Surrogate-model predictions

At the ML-predicted HSE06 level, the 1NN complex of one S atom in place of a host O atom with B substituting for Hf in baddeleyite-type HfO2 shows a fixed-charge binding energy for B_Hf(+1) + S_O(+6) → B_Hf–S_O(+7) of 4.78 eV.
At the estimated HSE06 level, the Zn_Ga substitutional defect and Mo at a site normally held by Ga on neighbouring sites in wurtzite GaN (space group P63mc) shows a fixed-charge binding energy for Mo_Ga(+1) + Zn_Ga(-1) → Mo_Ga–Zn_Ga(0) of 0.59 eV.
According to surrogate HSE06, the nearest-neighbour configuration of Sc substituting for B and the N monovacancy in h-BN has a pair binding energy at total charge +1 of 2.86 eV.
At the ML-estimated HSE06 level, the As_Zr-Sc_Zr pair in HfZrO4 (space group Pc) (an ordered alloy) shows a binding energy in the neutral charge state of 3.32 eV.
At the ML-HSE06 level, rhenium substituting for zirconium paired with a vacancy on the oxygen site in monoclinic ZrO2 (space group P21/c) shows an energy gain upon Re_Zr(-1) + v_O(0) → Re_Zr–v_O(-1) of 1.16 eV.
At the ML-predicted HSE06 level, a complex of a F atom occupying a Sb site and an O_i interstitial in zinc-blende GaSb shows a complex binding energy for total charge +2 of 0.74 eV.
At the surrogate HSE06 level, Al on Cd's site next to As on Te's site in zinc-blende CdTe shows an energy gain upon Al_Cd(+1) + As_Te(-1) → Al_Cd–As_Te(0) of 0.59 eV.
According to ML-predicted HSE06, a nearest-neighbor pair of an O_i interstitial and a Pt_C substitution in diamond has a complex binding energy, Pt_C(+1) + O_i(0) → Pt_C–O_i(+1) of 2.38 eV.